A fitted model's guesses for materials that may not exist:

* La₄NbN₅ (P6/mmm): ML-r²SCAN ΔEf -1.42 eV per atom
* P21/m Ir4Si5(001) on R-3c LaAlO3(01-12): ML-r2SCAN+rVV10 (remark: this method failed a lab check) W_sep 2.15 J/m²
* PdPbBi (F4̄3m): ML-GGA-PBEsol ΔEf -0.20 eV per atom
* Nb2PbB3 (Cmmm): ML-r²SCAN predicted Eg 0.00 eV
* La₄Ir₅ (P6₃/mmc): ML-r²SCAN bulk modulus 121 GPa
* interface of AlP₀.₅As₀.₅ with Ga₀.₂₅Al₀.₇₅P, strained to AlP₀.₇₅Sb₀.₂₅ (001): ML-HSE06 with spin–orbit coupling (remark: this method failed a lab check) valence band offset ΔEv (positive if lower in Al₀.₇₅Ga₀.₂₅P) 0.02 eV
* interface of β-Ga₁.₂₅Al₀.₇₅O₃ with β-Ga₀.₅Al₁.₅O₃, strained to β-Al₀.₇₅In₀.₅Ga₀.₇₅O₃ (2̄01): an ML model of a dielectric-dependent hybrid with spin–orbit coupling (remark: this method failed a lab check) conduction band offset ΔEc (positive if lower in β-Al₀.₇₅Ga₁.₂₅O₃) 0.60 eV
* amorphous In46Sn34Ga10As10 oxide: ML-r2SCAN+rVV10 (remark: a learned potential made the glass) density (d) 6.42 g/cm³